1. a-Sb30Te9Se61: ML-r2SCAN with HSE06's shift (remark: a learned potential made the glass; this method failed a lab check) estimated E_Tauc 1.08 eV
2. SnMn in #194, neutral Sn vacancy (V_Sn), Sn-rich limit: ML-DFT-r2SCAN E_form 2.10 eV